monoclinic Ag1 O8 Os1 P2 in C2/m, (102) face; ML-r2SCAN; ionization energy 6.94 eV
trigonal Mo1 O1 Se1 in P-3m1, (0001) face; ML-r2SCAN+D4; ionization energy 5.55 eV
monoclinic indium orthotantalate in C2/m, (201) face; ML-r2SCAN; ionization energy 6.87 eV
TlGeSbO6 in P312, (11-23) surface; ML-r2SCAN; ionization energy 7.48 eV
tetragonal Ba1 Nd2 S4 in I-42d, (101) face; ML-r2SCAN+rVV10 (remark: 4f levels left out); ionization energy 5.05 eV
rhombohedral Ba4 Br1 H1 N2 in R-3m, (0001) face; ML-r2SCAN; ionization energy 4.39 eV
triclinic Ge3 Mo1 O9 in P1, (-111) face; ML-r2SCAN; ionization energy 7.85 eV
tetragonal Ag1 F4 Pb1 in I4/mcm, (100) face; ML-r2SCAN; ionization energy 7.12 eV
cubic sodium monoxide in Fm-3m, (211) face; ML-r2SCAN+rVV10; ionization energy 2.94 eV
tetragonal Cr1 Cs4 Se4 in P42/nmc, (110) face; ML-r2SCAN+rVV10; ionization energy 3.21 eV
orthorhombic Cd1 Ge2 O3 in Pnma, (010) face; ML-r2SCAN+rVV10; ionization energy 5.25 eV
FeSbO4 in Pnc2, (111) surface; ML-PBEsol; ionization energy 6.78 eV
tetragonal Ba2 Mg2 O8 S2 Zr3 in I4/mmm, (001) face; ML-r2SCAN; ionization energy 6.10 eV
monoclinic C22H18Br4O4 in C2/m, (001) face; ML-r2SCAN; ionization energy 5.27 eV
cubic Br6 Cs2 Gd1 Na1 in Fm-3m, (110) face; ML-r2SCAN; ionization energy 6.81 eV
orthorhombic F9 Sb1 Sn3 in Pbcm, (100) face; ML-r2SCAN; ionization energy 6.54 eV
tetragonal Cd2 Hg1 Se4 Sr1 in I-42m, (101) face; ML-r2SCAN; ionization energy 5.60 eV
orthorhombic As4 Rb2 Zn5 in Cmcm, (100) face; ML-r2SCAN; ionization energy 2.87 eV
trigonal phosphorus(III) oxide in P-3m1, (01-11) face; ML-r2SCAN; ionization energy 6.40 eV
monoclinic Ca1 S4 Y2 in P2/m, (001) face; ML-r2SCAN+rVV10; ionization energy 4.28 eV
monoclinic F2 Ga2 O5 Sn3 in P21/c, (100) face; ML-r2SCAN; ionization energy 5.68 eV
MgInSbTe in R3m, (01-12) surface; ML-r2SCAN+rVV10; ionization energy 5.16 eV
orthorhombic Sr(OH)2·H2O in Pmc21, (021) face; ML-r2SCAN; ionization energy 5.46 eV
orthorhombic dilanthanum tritelluride in Pnma, (001) face; ML-r2SCAN; ionization energy 4.87 eV